## amorphous gallium-silver-sulfur (58 at.% Ga, 17 at.% Ag and 25 at.% S)
ML-r²SCAN+rVV10 results
remark: a learned potential made the glass
Young's modulus of elasticity: 63 GPa

## BiAu₂La₂Sb (#187)
ML-r²SCAN+rVV10 results
bulk modulus K: 76 GPa

## WGe₂/ZnO(0001) interface
ML-r²SCAN results
interfacial energy per unit area (γ_int): 1.44 J m-2

## RhPtNb (#107), (001)-oriented surface
ML-r²SCAN results
surface energy γ: 2.14 J m-2

## In₀.₂₅Ga₀.₇₅N–In₀.₀₆₂₅Ga₀.₉₃₇₅N heterointerface, pseudomorphic on Al₀.₁₈₇₅Ga₀.₈₁₂₅N(0001)
ML-HSE06 + SOC results
remark: this method failed a lab check
Ev(In₀.₂₅Ga₀.₇₅N) - Ev(In₀.₀₆₂₅Ga₀.₉₃₇₅N): 0.22 eV

## ordered MgGeAs₀.₅P₁.₅ (#5), point defect V_P
ML-DD-RSH-CAM results
remark: further charges may be stable
(+/0) level relative to the valence band maximum: 0.79 eV

## LaTaO4 (Cmc21), (110) surface, from the bulk band edges
ML-r²SCAN results
ionization potential (IP): 6.07 eV

## TlHgBa₃ (#63), (010)-oriented surface
ML-r²SCAN results
workfunction: 2.38 eV

## amorphous Si/Ta-doped Al₂O₃ (4 cation % Si and 3 cation % Ta)
ML-r²SCAN results
remark: a learned potential made the glass
static dielectric constant: 8.6

## MgBaSbF (#129), point defect Zr_Ba, under the most favorable growth conditions for the defect
ML-r²SCAN with HSE06 band edges results
remark: further charges may be stable
energy of defect formation with the Fermi level at the gap centre: 1.54 eV

## AlTaTiC (#164), (0001)-oriented surface
ML-r²SCAN results
E_ads(O) from r2SCAN: -3.51 eV

## Al₂CuV (#123)
ML-r²SCAN results
shear modulus G: 88 GPa

## P63/mmc La(0001) on R-3m NaYS2(10-11)
ML-r²SCAN+rVV10 with HSE06 band edges results
remark: this method failed a lab check
barrier height ΦBn: 0.21 eV

## amorphous titanium-bismuth-silicon (39 at.% Ti, 12 at.% Bi and 49 at.% Si)
ML-r²SCAN+rVV10 results
remark: a learned potential made the glass
Young's modulus of elasticity: 110 GPa

## SnNi₂ (#194), (112̄0)-oriented surface
ML-r²SCAN results
E_ads(S) from r2SCAN: -1.78 eV

## Zr2CdBMoPt3 (R3)
ML-r²SCAN results
shear modulus G: 62 GPa

## ordered Au₂Cd₀.₅Mg₀.₅P₈ (#2)
ML-HSE results
estimated bandgap: 1.07 eV

## film of Ni(001) on rock salt-type NaCl(110)
ML-r²SCAN+rVV10 with HSE06 band edges results
barrier height ΦBn: 2.27 eV

## amorphous germanium-tellurium-selenium (13 at.% Ge, 39 at.% Te and 48 at.% Se)
ML-r²SCAN+rVV10 results
remark: a learned potential made the glass
Young's modulus of elasticity: 16.2 GPa

## film of Al₃Sc(111) on Sr-terminated orthorhombic perovskite-type SrHfO₃(010)
ML-r²SCAN+rVV10 results
remark: this method failed a lab check
work of separation: 1.03 J m-2

## amorphous In13Sb8Ge79
ML-r²SCAN+rVV10 results
remark: a learned potential made the glass
Young's modulus of elasticity: 67 GPa

## Sr5MnO6 (C2/m), at 300 K
ML-r²SCAN+U results
isotopically pure lattice thermal conductivity: 2.09 W/(m·K)

## a-HfO₂–Zr₃Nb interface
ML-r²SCAN results
remark: a learned potential made the glass; this method failed a lab check
EWF: 3.54 eV

## Ba₀.₅Ca₀.₅Zr₀.₅Hf₀.₅O₃–Ba₀.₅Sr₀.₅Zr₀.₇₅Sn₀.₂₅O₃ heterointerface, pseudomorphic on Ba₀.₅Sr₀.₅HfO₃(001)
an ML model of a dielectric-dependent hybrid + SOC results
remark: this method failed a lab check
Ev(Ba₀.₅Ca₀.₅Zr₀.₅Hf₀.₅O₃) - Ev(Ba₀.₅Sr₀.₅Zr₀.₇₅Sn₀.₂₅O₃): 0.04 eV

## Y2OSe2 (Pnma), (101) surface, from the bulk band edges
ML-HSE results
ionization potential (IP): 6.35 eV

## Zr₂AlSe₂ (#166)
ML-r²SCAN+rVV10 results
estimated bandgap: 0.00 eV

## Ga₂Ba₃N₄ (#15), point defect Ba_Ga, under the most favorable growth conditions for the defect
ML-r²SCAN with HSE06 band edges results
remark: further charges may be stable
energy of defect formation with the Fermi level at the gap centre: 3.37 eV

## Y₄Ra₃O₉ (#148)
ML-r²SCAN+rVV10 results
bulk modulus K: 114 GPa

## Al₄Gd₂O₉ (#55), (010)-oriented surface
ML-GGA-PBEsol results
ionization potential (IP): 5.24 eV

## GaAs₀.₈₁₂₅P₀.₁₈₇₅–GaAs₀.₆₂₅Sb₀.₃₇₅ heterointerface, pseudomorphic on Ge(110)
ML-HSE06 + SOC results
remark: this method failed a lab check
Ev(GaAs₀.₈₁₂₅P₀.₁₈₇₅) - Ev(GaAs₀.₆₂₅Sb₀.₃₇₅): -0.64 eV

## Bi₄Se₃(0001)/ferroelectric orthorhombic HfO₂(100) interface
ML-r²SCAN+rVV10 results
remark: this method failed a lab check
work of separation: 0.37 J m-2

## AlCdSbS (#160), point defect N_S, under the most favorable growth conditions for the defect
ML-r²SCAN+rVV10 with HSE06 band edges results
remark: further charges may be stable
energy of defect formation with the Fermi level at the gap centre: 3.06 eV